Learned estimates of DFT results for real and hypothetical materials:

PbHfO4 (space group P2/c) | ML-r²SCAN + SOC | magnitude of the conduction-band spin splitting: 0 meV
AgAlSiO4 (space group I-4) | ML-r²SCAN + SOC | magnitude of the conduction-band spin splitting: 0 meV
Fr3RbF4 (space group Cmmm) | ML-r²SCAN + SOC | magnitude of the conduction-band spin splitting: 0 meV
B9H14O2 (space group P21) | ML-r²SCAN + SOC | magnitude of the conduction-band spin splitting: 0 meV
Tl3LaSb2O6 (space group P-3m1) | ML-r²SCAN + SOC | magnitude of the conduction-band spin splitting: 0 meV
RbSrTaS4 (space group Pnma) | ML-r²SCAN + SOC | magnitude of the conduction-band spin splitting: 0 meV
LiTlZrF6 (space group P-31c) | ML-r²SCAN + SOC | magnitude of the conduction-band spin splitting: 0 meV
BaNi(SnO3)2 (space group R-3) | ML-r²SCAN + SOC | magnitude of the conduction-band spin splitting: 0 meV